{"formula": "R-3m CdCl2(0001) on I4/mmm TiGa3(101)", "xc": "ML-r²SCAN+rVV10", "remark": "this method failed a lab check", "work of interfacial separation [J/m2]": 0.3}
{"formula": "SrNa2V4O12", "sg": "P4/nbm", "case": "Na and Sr on each other's sites, charge: 0", "xc": "ML-r2SCAN", "site-exchange energy for two neighboring atoms [eV]": 1.2}
{"formula": "orthorhombic tungsten iron silicide WFe5Si", "sg": "Amm2, #38", "xc": "ML-r²SCAN+rVV10, quasi-harmonic to first order", "mean linear thermal expansion coefficient at 300 K from r2SCAN [ppm/K]": 9}
{"formula": "Mg(0001) on LiGaO2(100) (β-NaFeO2 structure)", "xc": "ML-r²SCAN+rVV10", "remark": "this method failed a lab check", "work of separation (WoS) [J/m2]": 1.8}
{"formula": "monoclinic iridium phosphide IrP2", "sg": "P2_1/c, #14", "xc": "ML-r2SCAN", "isotropic average of the lattice thermal conductivity tensor at 300 K without isotopic disorder (phonon Boltzmann equation, r2SCAN meta-GGA) [W/m·K]": 53}
{"formula": "tetragonal silver zinc aluminum telluride AgZn2AlTe4", "sg": "I-42m, #121", "case": "point defect Mg_Zn", "xc": "ML-r²SCAN+rVV10 with HSE06 band edges", "remark": "further charges may be stable", "acceptor level (-/0) above E_v [eV]": 2.2}
{"formula": "melt-quenched amorphous La–Si–Hf–Al–O (20.5 at.% La, 7.1 at.% Si, 6.7 at.% Hf, 3 at.% Al and 62.8 at.% O)", "xc": "ML-r²SCAN with HSE06's shift", "remark": "a learned potential made the glass; this method failed a lab check", "predicted Tauc gap [eV]": 5.7}
{"formula": "Pna21 CdP2(100) on Pnma SnSe(100)", "xc": "ML-r²SCAN+rVV10 with HSE06 band edges", "valence band offset (CdP2 relative to SnSe) [eV]": -0.1}